molybdomenite (lead selenite) / ML-hybrid DFT (HSE06) / predicted E_g (direct): 4.33 eV
Cs3BiTe3 (Pnma) / ML-r²SCAN+rVV10 / predicted E_g (direct): 1.68 eV
Na4SnSe4 (I-42m) / ML-hybrid DFT (HSE06) / predicted E_g (direct): 2.70 eV
BaCuFeO3 (Ima2) / ML-hybrid DFT (HSE06) / predicted E_g (direct): 2.97 eV